Surrogate-model predictions

According to estimated HSE06, a complex of the copper interstitial and interstitial oxygen (Cu_{i}–O_{i}) in hexagonal La2O3 has a pairing energy (positive means attraction) for Cu_{i}^{-1} + O_{i}^{-2} → (Cu_{i}–O_{i})^{-3} of 0.29 eV. At the ML-HSE06 level, a complex of lanthanum incorporated on the hafnium sublattice and the chromium interstitial (La_{Hf}–Cr_{i}) in ferroelectric orthorhombic HfO2 shows a pairing energy (positive means attraction) for La_{Hf}^{-1} + Cr_{i}^{+2} → (La_{Hf}–Cr_{i})^{+1} of 0.69 eV. At the ML-estimated HSE06 level, a complex of chlorine incorporated on the nitrogen sublattice and a missing gallium atom (ClN–VGa) in wurtzite GaN (space group No. 186) (remark: shallow levels aren't counted) shows an ε(+2/+1) − E_v of 0.46 eV. At the ML-predicted HSE06 level, migration of the germanium interstitial in zincblende SZn (doubly positive) shows a migration barrier of 0.97 eV. According to ML-estimated HSE06, W on Si's site next to a vacancy of C in 4H-SiC (space group P63mc) (remark: shallow levels aren't counted) has an E_c − ε(+2/+1) of 2.23 eV. According to surrogate HSE06, a complex of a missing silicon atom and the beryllium interstitial (V_{Si}–Be_{i}) in α-quartz O2Si (remark: shallow levels aren't counted) has an ε(−1/−2) − E_v of 5.2 eV. At the estimated HSE06 level, a complex of chlorine incorporated on the oxygen sublattice and hafnium incorporated on the zirconium sublattice (ClO–HfZr) in monoclinic O2Zr (space group No. 14) shows a pairing energy (positive means attraction) for Cl_{O}^{0} + Hf_{Zr}^{0} → (Cl_{O}–Hf_{Zr})^{0} of 0.09 eV. According to ML-HSE06, Hf on Mo's site next to Mg on Mo's site in 2H-MoS2 (space group P63/mmc) (remark: shallow levels aren't counted) has an ε(0/−1) − E_v of 0.04 eV. At the ML-estimated HSE06 level, Ga on Al's site next to interstitial K in wurtzite AlN (space group P63mc) shows a pairing energy (positive means attraction) for Fermi energy at the conduction band edge of 0.73 eV. At the surrogate HSE06 level, interstitial Ni next to interstitial O in alpha-Al2O3 (space group R-3c) shows a pairing energy (positive means attraction) for Ni_{i}^{0} + O_{i}^{-2} → (Ni_{i}–O_{i})^{-2} of 0.71 eV. According to ML-HSE06, a complex of beryllium incorporated on the silicon sublattice and germanium incorporated on the silicon sublattice (BeSi–GeSi) in beta-N4Si3 (space group No. 176) has a pairing energy (positive means attraction) for neutral pair from neutral constituents of 0.15 eV. According to estimated r2SCAN, Lu migration by the interstitial mechanism in LaAlO3 (space group R-3c) (rhombohedral, charge +1) has a migration barrier of 1.43 eV. At the ML-estimated HSE06 level, a complex of the fluorine interstitial and the hydrogen interstitial (F_{i}–H_{i}) in cubic C (space group No. 227) (remark: shallow levels aren't counted) shows an ε(0/−1) − E_v of 3.65 eV. According to ML-predicted HSE06, a complex of a substitutional palladium atom and the copper interstitial (Pd_{Si}–Cu_{i}) in c-Si has a pairing energy (positive means attraction) for Pd_{Si}^{-1} + Cu_{i}^{+1} → (Pd_{Si}–Cu_{i})^{0} of 0.87 eV. At the ML-estimated HSE06 level, a germanium divacancy (VGe–VGe) in tetragonal GeO2 shows a pairing energy (positive means attraction) for V_{Ge}^{-3} + V_{Ge}^{-3} → (V_{Ge}–V_{Ge})^{-6} of -0.9 eV. According to estimated HSE06, a complex of hafnium incorporated on the titanium sublattice and tungsten incorporated on the titanium sublattice (HfTi–WTi) in rutile O2Ti (space group No. 136) has a pairing energy (positive means attraction) for Fermi level at the host's own trapped hole's level of 0.03 eV. According to ML-HSE06, Al on Sr's site next to Hf on Sr's site in tetragonal SrTiO3 (space group I4/mcm) (remark: shallow levels aren't counted) has an E_c − ε(+1/0) of 0.01 eV. According to surrogate HSE06, a complex of gallium incorporated on the oxygen sublattice and selenium incorporated on the oxygen sublattice (GaO–SeO) in cubic O3Y2 (remark: shallow levels aren't counted) has an E_c − ε(+5/+3) of 3.88 eV. According to ML-predicted r2SCAN, migration of the palladium interstitial in diamond-cubic Ge (singly positive) has a migration barrier of 0.14 eV. According to ML-HSE06, a complex of carbon incorporated on the oxygen sublattice and iron incorporated on the zirconium sublattice (CO–FeZr) in monoclinic ordered Hf0.5Zr0.5O2 (space group No. 7) (long-range-ordered alloy) (remark: shallow levels aren't counted) has an ε(+5/+4) − E_v of 1.81 eV. According to ML-HSE06, Zr on Zn's site next to interstitial H in wurtzite ZnO (space group P63mc) (remark: shallow levels aren't counted) has an ε(+3/+1) − E_v of 2.26 eV. At the surrogate HSE06 level, Fe on B's site next to Mg on B's site in BN (space group F-43m) shows a pairing energy (positive means attraction) for neutral pair from neutral constituents of 1.37 eV. At the ML-estimated HSE06 level, a complex of silver incorporated on the silicon sublattice and titanium incorporated on the silicon sublattice (AgSi–TiSi) in sinoite (N2OSi2) (remark: shallow levels aren't counted) shows an ε(−1/−2) − E_v of 2.65 eV. According to estimated r2SCAN, vacancy-mediated arsenic diffusion on the oxygen sublattice in β-Ga2O3 (singly negative) has a migration barrier of 3.58 eV. According to ML-predicted r2SCAN, migration of the tantalum interstitial in ordered crystalline GaInO4Zn (triply positive) has a migration barrier of 1.15 eV. According to ML-r2SCAN, vacancy-mediated fluorine diffusion on the titanium sublattice in hcp Ti has a migration barrier of 1.05 eV. According to ML-estimated HSE06, a complex of rhenium incorporated on the zirconium sublattice and selenium incorporated on the oxygen sublattice (ReZr–SeO) in zircon (O4SiZr) (remark: shallow levels aren't counted) has an ε(0/−1) − E_v of 5.33 eV.